Learned estimates of DFT results for real and hypothetical materials:

ML-r²SCAN run on glassy Bi–Pb–Ta–O (22.3 at.% Bi, 9.8 at.% Pb, 7 at.% Ta and 60.9 at.% O) (remark: a learned potential made the glass) finished: static dielectric constant ε_0 = 25
ML-r²SCAN+U run on MgNbO₆W [P2₁2₁2, No. 18], at 300 kelvin finished: isotopically pure κ_ph = 5 W/(m·K)
ML-HSE run on C₁₃H₁₄Br₂Ti [C2/c, No. 15], (001) face, from the bulk band edges finished: ionization potential (IP) = 5.9 eV
ML-r²SCAN+rVV10 with HSE06 band edges run on Pnma IrGe(011) on P-4m2 AlGaAs2(100) [zincblende (110)] (remark: this method failed a lab check) finished: n-type Schottky barrier = 1.1 eV
ML-DD-RSH-CAM run on AgInMg₂Se₄ [I4̄2m, No. 121], N-on-Se substitution (remark: further charges may be stable) finished: (-1/0) charge transition level above the VBM = 1.0 eV
ML-r²SCAN run on glassy Al–Ge–O–N (24.3 at.% Al, 15.5 at.% Ge, 45.8 at.% O and 14.5 at.% N) (remark: a learned potential made the glass) finished: energy of formation = -2.3 eV per atom
ML-r²SCAN with HSE06's shift run on glassy Si–Mg–O–N (32.2 at.% Si, 2.8 at.% Mg, 60.4 at.% O and 4.5 at.% N) (remark: a learned potential made the glass; this method failed a lab check) finished: estimated Tauc gap = 6.6 eV
ML-r²SCAN+rVV10 with HSE06 band edges run on 1L GaSe/graphite (remark: this method failed a lab check) finished: n-type Schottky barrier = 1.2 eV
ML-r²SCAN+rVV10 run on Na(110) on YVO4(110) (zircon structure) (remark: this method failed a lab check) finished: work of separation (WoS) = 0.8 J m⁻²
ML-r²SCAN run on ZnTaAsO6 [P21212] finished: bulk modulus B = 175 GPa
ML-HSE06 on a learned potential's paths run on EuSi2O2N2 [P1], Si migration by the vacancy mechanism, charge: 2, path: the easiest finished: diffusion energy barrier = 2.1 eV
ML-r²SCAN+rVV10 run on As₇In₅Sm₄ [P3̄, No. 147] finished: ΔH_f = -1.0 eV per atom
ML-r²SCAN+rVV10 run on Ca₂Cd₂Se₃Te [C2, No. 5] finished: shear modulus of elasticity = 7 GPa
ML-r²SCAN+U run on MoO₅Y₂ [P2/m, No. 10], (111) face finished: ionization potential (IP) = 4.5 eV
ML-r²SCAN run on Sr10Ca10NiPt [P-42m], (100) surface finished: E_vac − E_F = 2.6 eV
ML-r²SCAN+rVV10 run on Pnnm FeSe2(001) on Fd-3m Si(111), fit 2 (remark: this method failed a lab check) finished: work of interfacial separation = 2.0 J m⁻²
ML-r²SCAN+rVV10 run on C₅H₁₅B₁₀IO₂ [P1̄, No. 2] finished: average electron effective mass = 8 m0
ML-r²SCAN+rVV10 run on Al(001) on Nb2O5(100) (B-type pentoxide structure) (remark: this method failed a lab check) finished: work of separation (WoS) = 1.4 J m⁻²
ML-r²SCAN with HSE06 band edges run on CuNbO₃ [C2/m, No. 12], N-on-O substitution, at the chemical potential limit most favorable to the defect (remark: further charges may be stable) finished: formation energy ΔE_f with the Fermi level at the center of the bandgap = 3.1 eV
ML-r²SCAN run on K16V8ZnIn3 [P-42m] finished: bulk modulus B = 11 GPa
ML-r²SCANh run on SrZr5O11 [P21/c] finished: high-frequency dielectric constant ε_∞ = 4.1
ML-HSE run on Nb2Cu2B [Cm] finished: estimated bandgap = 0.0 eV
ML-r²SCAN+rVV10 run on SrTl4Se4O12 [P-4m2] finished: estimated bandgap = 3.3 eV
ML-r²SCAN run on In₃MgSc₂Zn₄ [P4̄m2, No. 115], (112) face finished: E_vac − E_F = 4.1 eV
ML-r²SCAN+rVV10 run on amorphous Ge4Te81S15 (remark: a learned potential made the glass) finished: formation energy E_f = 0.1 eV per atom
ML-r²SCAN, quasi-harmonic to first order run on NbTiC2 [R-3m] finished: mean linear thermal expansion coefficient at 300 K from r2SCAN = 6 ppm/K
ML-r²SCAN+rVV10 with HSE06 band edges run on KTaO₃(110) (Pm3̄m)/Cu₃TaSe₄(100) (P4̄3m) interface finished: valence-band offset (KTaO₃ minus Cu₃TaSe₄) = -2.4 eV
ML-r²SCAN run on AlPb2 [P4/mmm], Al and Pb on each other's sites, charge: 0 finished: E_f (close antisite pair) = 0.6 eV
ML-RPBE run on C₇NTa₁₂ [R3, No. 146], (213̄1) face finished: ΔE_H (RPBE) = -1.0 eV
ML-r²SCAN+rVV10 run on I4/mmm Bi2O2Se(112) on P42/mnm MgF2(100) (remark: this method failed a lab check) finished: work of interfacial separation = 0.3 J m⁻²
an ML model of a dielectric-dependent hybrid + spin-orbit coupling run on β-AlIn₀.₅Ga₀.₅O₃/β-(In₀.₁₂₅Ga₀.₈₇₅)₂O₃, pseudomorphic on β-AlIn₀.₅Ga₀.₅O₃(2̄01) (remark: this method failed a lab check) finished: conduction-band offset (β-In₀.₂₅Ga₁.₇₅O₃ minus β-AlIn₀.₅Ga₀.₅O₃) = -0.4 eV
ML-r²SCAN+rVV10 with HSE06 band edges run on V₂AlC(0001) (P6₃/mmc)/Mg₄Nb₂O₉(0001) (P3̄c1) Schottky contact (remark: this method failed a lab check) finished: n-type Schottky barrier = 0.7 eV